Estimated by a model fitted to DFT

Task: estimate the estimated r2SCAN+rVV10 result for tetragonal Mo3B2(110) deposited on cubic Gd2O3(110) (remark: this method failed a lab check: work of separation).
Answer: W_sep 2.2 J m⁻²

Task: estimate the estimated r2SCAN+rVV10 result for orthorhombic SrSnO3(010) deposited on cubic LiF(100).
Answer: W_sep 1.1 J m⁻²

Q: What does estimated r2SCAN+rVV10 give for cubic LuPd(110) deposited on cubic Si(111) (remark: this method failed a lab check: work of separation)?
A: The W_sep is 3.1 J m⁻².

Q: What does estimated r2SCAN+rVV10 give for trigonal SiTe2(0001) deposited on hexagonal Pt2Si3(0001)?
A: The W_sep is 2 J m⁻².

Task: estimate the estimated r2SCAN+rVV10 result for cubic TmTl(100) deposited on orthorhombic SrHfO3(010) (remark: this method failed a lab check: work of separation).
Answer: W_sep 2.1 J m⁻²

Task: estimate the estimated r2SCAN+rVV10 result for tetragonal TiAlN2(110) [rock salt (100)] deposited on orthorhombic BiCuS2(001) (remark: this method failed a lab check: work of separation).
Answer: W_sep 1.1 J m⁻²

Q: What does estimated r2SCAN+rVV10 give for cubic CuS2(110) deposited on orthorhombic PtGe(101)?
A: The W_sep is 1.3 J m⁻².

Task: estimate the estimated r2SCAN+rVV10 result for trigonal Pr2O2S(01-11) deposited on orthorhombic YCuS2(100).
Answer: W_sep 0.8 J m⁻²

Task: estimate the estimated r2SCAN+rVV10 result for hexagonal TiB2(0001) deposited on orthorhombic IrSi(011).
Answer: W_sep 5 J m⁻²

Q: What does estimated r2SCAN+rVV10 give for rhombohedral InSe(0001) deposited on SiO2(001) (I-42d)?
A: The W_sep is 0.6 J m⁻².

Q: What does estimated r2SCAN+rVV10 give for cubic Ca(111) deposited on rhombohedral NaHoS2(0001) (remark: this method failed a lab check: work of separation)?
A: The W_sep is 1.1 J m⁻².

Task: estimate the estimated r2SCAN+rVV10 result for Cmc21 MoP2(111) on R-3m RbLaO2(0001) (remark: this method failed a lab check: work of separation).
Answer: W_sep 0.4 J m⁻²

Q: What does estimated r2SCAN+rVV10 give for orthorhombic ZrGe2(010) deposited on tetragonal Y2BiO2(103)?
A: The W_sep is 1.7 J m⁻².

Task: estimate the estimated r2SCAN+rVV10 result for Cmcm LaRh(010) on P63/mcm Y5Si3(10-10).
Answer: W_sep 1.8 J m⁻²

Task: estimate the estimated r2SCAN+rVV10 result for hexagonal Lu(0001) deposited on tetragonal MgF2(100) (remark: this method failed a lab check: work of separation).
Answer: W_sep 1.2 J m⁻²

Q: What does estimated r2SCAN+rVV10 give for cubic TiC(100) deposited on orthorhombic Zr3AlN(021)?
A: The W_sep is 3.4 J m⁻².